ML-r²SCAN+U predicts that BaV(PO4)2 (C2/m, monoclinic) has an estimated electronic band gap of 1.5 eV.